Q: What does ML-r²SCAN+rVV10 give for a Re(0001)/Nb-terminated NbB₂(0001) stack (remark: this method failed a lab check)?
A: The interfacial work of separation is 5.77 J/m².

Q: What does ML-r²SCAN+U give for the (22-1) surface of Ge2MoO6 (C2/c) (from the bulk band edges)?
A: The ionisation energy is 6.47 eV.